Approximate values from a learned model for possibly hypothetical materials (not calculations):

Formula; Symmetry; Theory; Remark; Result
P63/mmc Cd(0001) on P63/mmc BaAgP(10-10); -; ML-r2SCAN+rVV10 with HSE06 band edges; this method failed a lab check; n-type SBH 0.6 eV
Ta4W4As; P4/mmm; ML-DFT (r2SCAN); -; bulk modulus 224 GPa
junction between Si0.125Ge0.75Sn0.125 and Si grown on Si0.875Sn0.125(110); -; ML-HSE06 + spin-orbit coupling; this method failed a lab check; conduction band offset ΔEc (positive if lower in Si0.125Ge0.75Sn0.125) -0.3 eV
P3221 SiO2(01-11) on P4mm BaTiO3(100); -; ML-r2SCAN+rVV10 with HSE06 band edges; -; valence band offset ΔEv (positive if lower in BaTiO3) -1.4 eV